Machine-learning estimates, not calculations

4H-SiC (space group P63mc), Sc on Si's site next to interstitial N / ML-estimated HSE06 / binding energy (positive if they attract) (Sc_Si(-1) + N_i(+1) → Sc_Si–N_i(0)): 1.2 eV
θ-Al2O3, Te_O-Co_i pair / surrogate HSE06 (remark: shallow levels aren't counted) / transition level above valence band (+4/+3): 0.66 eV
wurtzite GaN, F substituting for N directly beside the Sb-on-Ga substitution / ML-HSE06 / charge-neutral pair binding energy: 1.75 eV
monoclinic HfO2 (space group P21/c), Ni_i defect as a nearest neighbour of a single In atom replacing Hf / ML-HSE06 (remark: shallow levels aren't counted) / ε(-1/-2) measured down from the conduction band edge: 0.29 eV
tetragonal ZrO2, I(i) carrying total charge +1 / estimated r2SCAN / activation energy for migration: 1.09 eV